Surrogate-model predictions for known or invented materials (not calculations).

Calculations on trigonal Zr3TeS6 (space group P-3m1) with ML-r²SCAN+rVV10 yield a free-carrier plasma frequency of 1.6 eV.

With ML-DFT (r2SCAN), we obtain for monoclinic Mg8PtCo2 (space group C2/m) a free-carrier plasma frequency of 3.4 eV.